Estimates from a network trained on simulations for materials that may not exist

When monolayer WSSe (S side down) on Ti2CCl2 is calculated with ML-r2SCAN+rVV10 with HSE06 band edges (remark: this method failed a lab check), the Schottky barrier height for electrons is 0.72 eV.
We ran ML-r2SCAN+rVV10 with HSE06 band edges on ML ZrSe3 contacted by NiSi2(111) (remark: this method failed a lab check) and found that its Schottky barrier height for electrons is 0.35 eV.
We ran ML-r2SCAN+rVV10 with HSE06 band edges on monolayer WS2 on As(01-12) (remark: this method failed a lab check) and found that its Schottky barrier height for electrons is 0.65 eV.
When monolayer antimonene on Fe(100) is calculated with ML-r2SCAN+rVV10 with HSE06 band edges (remark: this method failed a lab check), the Schottky barrier height for electrons is 0.95 eV.
When ML BiOI contacted by Pt(111) is calculated with ML-r2SCAN+rVV10 with HSE06 band edges (remark: this method failed a lab check), the Schottky barrier height for electrons is -0.13 eV.
When ML SnSe contacted by Pt3Sn(111) is calculated with ML-r2SCAN+rVV10 with HSE06 band edges (remark: this method failed a lab check), the Schottky barrier height for electrons is 0.91 eV.
When ML phosphorene contacted by Co(0001) is calculated with ML-r2SCAN+rVV10 with HSE06 band edges (remark: this method failed a lab check), the Schottky barrier height for electrons is 0.57 eV.
We ran ML-r2SCAN+rVV10 with HSE06 band edges on ML ZrS3 contacted by RhTe2 (remark: this method failed a lab check) and found that its Schottky barrier height for electrons is 0.48 eV.
When ML SnS2 contacted by ZrC(100) is calculated with ML-r2SCAN+rVV10 with HSE06 band edges (remark: this method failed a lab check), the Schottky barrier height for electrons is 0.14 eV.
We ran ML-r2SCAN+rVV10 with HSE06 band edges on ML phosphorene contacted by Ti2CCl2 (remark: this method failed a lab check) and found that its Schottky barrier height for electrons is 0.81 eV.
When ML MoSSe (Se side down) contacted by Fe(100) is calculated with ML-r2SCAN+rVV10 with HSE06 band edges (remark: this method failed a lab check), the Schottky barrier height for electrons is 0.63 eV.
We ran ML-r2SCAN+rVV10 with HSE06 band edges on ML BiOCl contacted by Al(100) (remark: this method failed a lab check) and found that its Schottky barrier height for electrons is -0.20 eV.
When monolayer PtTe2 on Os(10-10) is calculated with ML-r2SCAN+rVV10 with HSE06 band edges (remark: this method failed a lab check), the Schottky barrier height for electrons is 1.11 eV.
When monolayer GaS on TaN(110) is calculated with ML-r2SCAN+rVV10 with HSE06 band edges (remark: this method failed a lab check), the Schottky barrier height for electrons is 1.17 eV.
We ran ML-r2SCAN+rVV10 with HSE06 band edges on ML PtS2 contacted by Zn(10-10) (remark: this method failed a lab check) and found that its Schottky barrier height for electrons is 0.78 eV.